A fitted model's guesses for materials that may not exist:

Formula	Theory	Remark	Ec − EF at the interface [eV]
tetragonal PaAs2 (001) on cubic SiC2N4 (100)	ML-r²SCAN+rVV10 with HSE06 band edges	this method failed a lab check	3.2
Pm-3m AuZn(110) on Pnma Li3PO4(100)	ML-r²SCAN+rVV10 with HSE06 band edges	this method failed a lab check	4.2